Surrogate-model predictions for real and hypothetical materials

We ran ML-r2SCAN meta-GGA on Au1 Bi3 Cu4 Mg6 Ni12 [P4/mmm] and found that its solar absorptance of an opaque sample is 37.7 %.

We ran ML-r2SCAN meta-GGA on LaP3Ga [Cmcm] and found that its solar absorptance of an opaque sample is 53.5 %.

We ran ML-r2SCAN meta-GGA on Ir2 Sr3 Zn4 [C2/m] and found that its solar absorptance of an opaque sample is 44.5 %.

We ran ML-r2SCAN meta-GGA on Ca1 Mg1 Rh1 Si2 [I$\bar{4}$m2] and found that its solar absorptance of an opaque sample is 46.3 %.

We ran ML-r2SCAN meta-GGA on Au4 Rh2 Ru10 Sn4 Sr3 [P$\bar{6}$m2] and found that its solar absorptance of an opaque sample is 39.6 %.

We ran ML-r2SCAN meta-GGA on In1 Zn1 Zr4 [P4/mcc] and found that its solar absorptance of an opaque sample is 40.9 %.

When La2 Ni1 Pt4 Sc3 Y2 [P$\bar{6}$2m] is calculated with ML-r2SCAN meta-GGA, the solar absorptance of an opaque sample is 43.8 %.

When Rh3 Te2 V1 Zr3 [P$\bar{6}$2m] is calculated with ML-r2SCAN meta-GGA, the solar absorptance of an opaque sample is 45.6 %.

When Al2 Rh1 V2 [I4/mmm] is calculated with ML-r2SCAN meta-GGA, the solar absorptance of an opaque sample is 46.5 %.

We ran ML-r2SCAN meta-GGA on In1 Ni1 Pd1 Zn1 [F$\bar{4}$3m] and found that its solar absorptance of an opaque sample is 34.6 %.

When B1 P1 Ru2 Sr1 [I4mm] is calculated with ML-r2SCAN meta-GGA, the solar absorptance of an opaque sample is 57.0 %.

We ran ML-r2SCAN meta-GGA on Cu4 Eu1 P3 [P4/mmm] and found that its solar absorptance of an opaque sample is 53.9 %.

We ran ML-r2SCAN meta-GGA on Sr2Ni3RhAs4 [P6/mmm] and found that its solar absorptance of an opaque sample is 44.1 %.

We ran ML-r2SCAN meta-GGA on Ge2 Ni1 P21 Pt9 Rh1 [P2$_{1}$/m] and found that its solar absorptance of an opaque sample is 53.9 %.

We ran ML-r2SCAN meta-GGA on Hf2Rh3C2 [C2/m] and found that its solar absorptance of an opaque sample is 46.1 %.

We ran ML-r2SCAN meta-GGA on Ir4CuB3 [Pmmm] and found that its solar absorptance of an opaque sample is 44.4 %.

When Ca2 Ge2 In1 Ir1 [P$\bar{6}$m2] is calculated with ML-r2SCAN meta-GGA, the solar absorptance of an opaque sample is 47.2 %.

When Ag1 Al5 Fe3 [Cmcm] is calculated with ML-r2SCAN meta-GGA, the solar absorptance of an opaque sample is 44.4 %.

When Au1 Hf2 Zn2 [P4/mbm] is calculated with ML-r2SCAN meta-GGA, the solar absorptance of an opaque sample is 46.6 %.

We ran ML-r2SCAN meta-GGA on Cu1 Ga1 Ge2 La1 [I$\bar{4}$m2] and found that its solar absorptance of an opaque sample is 39.3 %.

We ran ML-r2SCAN+rVV10 on N1 S3 Sc8 Te3 [R$\bar{3}$m] and found that its solar absorptance of an opaque sample is 53.7 %.

When Pd1 Se5 [P2/m] is calculated with ML-r2SCAN+rVV10, the solar absorptance of an opaque sample is 44.3 %.

When Ir4 Sn6 Ti1 [I$\bar{4}$2m] is calculated with ML-r2SCAN meta-GGA, the solar absorptance of an opaque sample is 53.4 %.

We ran ML-r2SCAN meta-GGA on Au1 Ga1 Nb1 Zn1 [Pmmm] and found that its solar absorptance of an opaque sample is 49.9 %.